Machine-learning estimates for possibly hypothetical materials

When RbGaTe<sub>2</sub> (space group C2/c) is calculated with an ML model of an optimally tuned hybrid with spin-orbit coupling, the estimated energy gap is 2.56 eV.
When the Hg<sub>0.25</sub>Mg<sub>0.75</sub>S<sub>0.5625</sub>Te<sub>0.4375</sub>/aluminum antimonide interface on In<sub>0.81</sub>Al<sub>0.19</sub>As(001) is calculated with ML-HSE06+SOC (remark: this method failed a lab check), the conduction band offset (AlSb relative to Hg<sub>0.25</sub>Mg<sub>0.75</sub>S<sub>0.5625</sub>Te<sub>0.4375</sub>) is 0.70 eV.